Machine-learning estimates, not calculations

| crystal | functional | remark | work of separation [J/m²] |
|---|---|---|---|
| CuAu(101) on ZrO2(101) (tetragonal zirconia structure) | estimated r2SCAN+rVV10 | this method failed a lab check: a work of adhesion's change between two substrates | 0.82 |
| I4/mcm W5Si3(101) on I4/mmm ZrH2(101) | estimated r2SCAN+rVV10 | - | 2.84 |
| GST124 (0001) (R3̄m) with a PdCu₃ (110) (Pm3̄m) overlayer | estimated r2SCAN+rVV10 | this method failed a lab check: work of separation | 1.59 |
| Pm-3m LaPb3(110) on P4132 Nb3Al2C(100) | estimated r2SCAN+rVV10 | - | 2.03 |